ML estimates for known or invented materials

formula; space group; system; functional; remark; result
ZrRhAg2(1 0 2) slab; I4/mmm, No. 139; -; an ML model of the study of adsorption in HSE06 (starting from r²SCAN's structures); -; O adsorption energy (HSE06) -1.1 eV
W alloyed with Re (T = 850 K); -; -; ML-r2SCAN; -; ΔG_seg (bulk → GB) -0.5 eV
amorphous Na39In24Ga22Sb15 oxide; -; -; ML-r²SCAN+rVV10; a learned potential made the glass; mass density (ρ) 5.0 g/cm^3
Cu(001) on ZrO2(210) (polar orthorhombic hafnia structure); -; -; ML-r²SCAN+rVV10 with HSE06 band edges; -; electron barrier height 2.0 eV
amorphous B63Nb27Ca10 oxide; -; -; ML-r²SCAN with HSE06's shift; "a learned potential made the glass; this method failed a lab check"; estimated optical gap E_opt from Tauc extrapolation 4.6 eV
Ba3Ta on amorphous ZrO2; -; -; ML-r2SCAN; "a learned potential made the glass; this method failed a lab check"; effective work function 3.5 eV
ZrMnAl(1 0 0) slab; Imm2, No. 44; -; ML-r2SCAN; -; surface energy γ 1.9 J/m2
Tm2TeO6(1 0 0) slab; P21/c, No. 14; -; ML-r²SCAN+D4; 4f levels left out; ionization potential 6.4 eV
SrPt2Al4; Pnma; (011) surface; ML-r2SCAN; -; surface energy γ 1.1 J/m2
monolayer Bi2Te3 on Sb(01-12); -; -; ML-r²SCAN+rVV10; -; W_ad (unrelaxed) 0.3 J/m2
crystalline Sc3ReC4 gate electrode on a-HfO2, interfacial oxygen 4.5 nm⁻²; -; -; ML-r2SCAN; a learned potential made the glass; W_sep (unrelaxed) 3.7 J/m2
a-Al17S69Se14; -; -; ML-r²SCAN+rVV10; a learned potential made the glass; Young's modulus E 16 GPa